Calculated results with some random noise added

formula  system  theory  remark  Fermi-level-dependent binding energy at the conduction band's bottom [eV]
monoclinic HfO2  S occupying one O site in the first coordination shell of one Sc atom in place of a host Hf atom  approximate HSE06  a level of S_O–Sc_Hf may be missing  -0.06